Learned estimates of DFT results for real and hypothetical materials:

| Crystal | Space group | Theory | α_direct at λ = 589 nm [per μm] |
|---|---|---|---|
| C14H26MgN2O14S2 | P-1 | ML-r2SCAN+rVV10 shifted to the HSE06 gap | 0.0 |
| Ni2 O6 Pb1 Sr1 | P-6m2 | ML-r2SCAN+U shifted to the HSE06 gap | 2.0 |
| Ni1 O6 Pt1 Tb2 | P21/c | ML-r2SCAN+U shifted to the HSE06 gap | 0.0 |
| Ba3 P3 Y1 | P213 | ML-r2SCAN shifted to the HSE06 gap | 8.8 |
| C4H9Br2NO2Pb2 | P-1 | ML-r2SCAN+rVV10 shifted to the HSE06 gap | 0.0 |
| Al1 B1 Ba1 O4 | Cccm | ML-r2SCAN shifted to the HSE06 gap | 0.0 |
| CaGe3Se4 | Pm | ML-r2SCAN+rVV10 shifted to the HSE06 gap | 26.1 |
| lanthanum sulfide bromide | P21/c | ML-r2SCAN+rVV10 shifted to the HSE06 gap | 0.0 |
| Sr2CuTaO6 | C2/m | ML-r2SCAN+U shifted to the HSE06 gap | 1.0 |
| Bi1 Ca1 O6 U2 | Pmc21 | ML-r2SCAN+U shifted to the HSE06 gap | 7.3 |
| Ca3 S6 Te1 | P21/c | ML-r2SCAN shifted to the HSE06 gap | 2.5 |
| Cu2 H8 N10 Na2 O3 | P-1 | ML-r2SCAN+rVV10 shifted to the HSE06 gap | 0.0 |